Estimates for ideal, clean interfaces

formula, functional, remark, result
CrSi2-type TaGe2(10-10)/hexagonal Cr2AlC(0001) interface, ML-r2SCAN+rVV10, -, ideal work of separation (W_sep) 4.1 J/m^2
CrB-type NiB(110)/cubic SrS(100) interface, ML-r2SCAN+rVV10, this method failed a lab check: work of separation, ideal work of separation (W_sep) 1.1 J/m^2
Fd-3m LaNi2(110) on P4/mbm RbAlF4(001), ML-r2SCAN+rVV10, this method failed a lab check: work of separation, ideal work of separation (W_sep) 0.6 J/m^2
trigonal HfS2(0001)/matlockite-type BaHBr(001) interface, ML-r2SCAN+rVV10, -, ideal work of separation (W_sep) 0.3 J/m^2
orthorhombic ScGe(001)/cubic HfB12(110) interface, ML-r2SCAN+rVV10, -, ideal work of separation (W_sep) 3.1 J/m^2
hexagonal Mg(0001)/C49 ZrSi2(010) interface, ML-r2SCAN+rVV10, -, ideal work of separation (W_sep) 2.2 J/m^2
interface between Tl(0001) and anti-CdI2-structured Ta2C(0001), ML-r2SCAN+rVV10, "this method has passed no lab check, and failed one on pairs that react", separation work 2.3 J/m^2
orthorhombic Sr2SnS4(100)/cubic Cs2PtCl6(100) interface, ML-r2SCAN+rVV10, -, ideal work of separation (W_sep) 0.3 J/m^2
hexagonal Mo2GaC(0001)/tetragonal BaAu2O4(110) interface, ML-r2SCAN+rVV10, this method failed a lab check: work of separation, ideal work of separation (W_sep) 3.9 J/m^2
hexagonal Nb2AlC(0001)/rhombohedral Bi2Te3(0001) interface, ML-r2SCAN+rVV10, this method failed a lab check: work of separation, ideal work of separation (W_sep) 2.4 J/m^2
Pm-3m FeNi3(100) on C2 Ni5Ge3(110), ML-r2SCAN+rVV10, -, ideal work of separation (W_sep) 3.6 J/m^2
monoclinic ZrTe3(001)/hexagonal Ho(10-10) interface, ML-r2SCAN+rVV10, -, ideal work of separation (W_sep) 2 J/m^2
hexagonal Ti(0001)/delafossite PtCoO2(01-12) interface, ML-r2SCAN+rVV10, -, ideal work of separation (W_sep) 5.1 J/m^2
interface between Sn(100) and B-type pentoxide-structured Ta2O5(110), ML-r2SCAN+rVV10, this method failed a lab check: a work of adhesion's change between two substrates, separation work 0.6 J/m^2
interface between La(001) and rock salt-structured HfN(110), ML-r2SCAN+rVV10, "this method has passed no lab check, and failed one on pairs that react", separation work 3 J/m^2
cubic Ir(100)/orthorhombic CaBr2(100) interface, ML-r2SCAN+rVV10, this method failed a lab check: work of separation, ideal work of separation (W_sep) 0.9 J/m^2